Approximate values from a learned model for materials that may not exist (not simulated directly).

With ML-r2SCAN meta-GGA, we obtain for As4CuGaSi2 (space group I-4, tetragonal) an electronic dielectric permittivity εel (r2SCAN meta-GGA) of 13.2.